- benitoite-type TiBaGe3O9, V_Ba^{0} defect, at the Ba-rich extreme: ML-DFT-r2SCAN formation energy of the unrelaxed defect 12.2 eV
- CdTe–Zn0.4375Cd0.0625Mg0.5Te heterointerface, strained to ZnS (001): ML-HSE06 with spin–orbit coupling estimated E_g(Zn0.4375Cd0.0625Mg0.5Te) 1.05 eV